SrAgGeNbO6 (F-43m), (100) facet by ML-DFT (r2SCAN) → surface energy per unit area 1.11 J m⁻²
ThCo2C2 (I4/mmm), (105) facet by ML-DFT (r2SCAN) → surface energy per unit area 1.83 J m⁻²
Rb2Sr2ZrNb2O10 (Fmm2), (100) facet by ML-DFT (r2SCAN) → surface energy per unit area 0.29 J m⁻²
Y3Sb2S (P-3m1), (01-13) facet by ML-r²SCAN+rVV10 → surface energy per unit area 0.84 J m⁻²